Machine-learning estimates, not calculations

A single Sn atom replacing Ga with a single Cu interstitial as its nearest neighbour in beta-Ga2O3 (C2/m) was studied in ML-estimated HSE06, where its charge-conserving binding energy for Sn_Ga(+1) + Cu_i(-1) → Sn_Ga–Cu_i(0) equals 0.8 eV.

Within estimated HSE06, S on Si's site next to interstitial Na in diamond cubic Si (Fd-3m) is found to have a binding energy for S_Si(0) + Na_i(+1) → S_Si–Na_i(+1) of 0.68 eV.